Estimated by a model fitted to DFT

C [Fd-3m], As_i in the -1 charge state, diamond-cubic by estimated HSE06 => diffusion barrier 4.99 eV
B1 MgO, Cd substituting for Mg paired with Sc on the Mg site by ML-estimated HSE06 (remark: shallow levels aren't counted) => energy of the 0/-1 transition above the valence band top 6.32 eV